Surrogate-model predictions

Task: estimate the ML-estimated HSE06 result for an Al atom occupying a Ge lattice site complexed with a Zn atom occupying a Ge lattice site in rutile GeO2 (remark: shallow levels aren't counted).
Answer: (-2/-3) CTL above the VBM 1.83 eV

Q: What does ML-estimated HSE06 give for N on O's site next to interstitial N in wurtzite ZnO (P63mc)?
A: The binding energy of the complex (N(O)[+1] + N(i)[+2] ⇌ (N(O)-N(i))[+3], energy cost of separating the pair) is 2.12 eV.

Q: What does ML-HSE06 give for a Mg atom occupying a Hf lattice site complexed with a Zr-site vacancy in HfZrO4 (Pc, #7) (ordered mixed crystal) (remark: shallow levels aren't counted)?
A: The (-4/-6) CTL above the VBM is 2.38 eV.

Q: What does ML-HSE06 give for N on O's site next to Ti on Si's site in HfSiO4 (I41/amd)?
A: The binding energy of the complex (N(O)[-1] + Ti(Si)[-1] ⇌ (N(O)-Ti(Si))[-2], energy cost of separating the pair) is -0.71 eV.